Machine-learning estimates for real and hypothetical materials (not simulated directly).

formula  space group  system  method  remark  ionisation energy [eV]
Bi$_3$ScTe$_6$  #12  (20$\bar{1}$)-oriented surface  ML-r²SCAN  -  5.27
Ge$_2$OSe  #11  (30$\bar{1}$)-oriented surface  ML-r²SCAN  -  5.08
TiU$_2$HfO$_{10}$  #119  (1110)-oriented surface  ML-r²SCAN  -  7.49
CaNaAsO$_4$  #63  (110)-oriented surface  ML-r2SCAN+rVV10  -  5.72
SrHgRb$_2$F$_6$  #14  (10$\bar{1}$)-oriented surface  ML-r2SCAN+rVV10  -  6.53
Ti$_2$Al$_4$O$_9$  #165  (0001)-oriented surface  ML-r2SCAN+U  -  3.92
PuH$_2$P$_2$O$_6$  #164  (0001)-oriented surface  ML-r2SCAN+rVV10  -  6.24
VBi$_2$KO$_6$  #9  (111)-oriented surface  ML-r2SCAN+rVV10  -  5.59
Fe$_4$AlGd$_2$NdO$_{12}$  #15  (001)-oriented surface  ML-r²SCAN  4f levels left out  5.23
CuYO$_2$  #166  (01$\bar{1}$2)-oriented surface  ML-r2SCAN+U  -  4.79
In$_2$CdGeN$_4$  #31  (110)-oriented surface  ML-r²SCAN  -  5.19
Be$_6$GeSi$_4$O$_{12}$  #217  (110)-oriented surface  ML-r²SCAN  -  6.05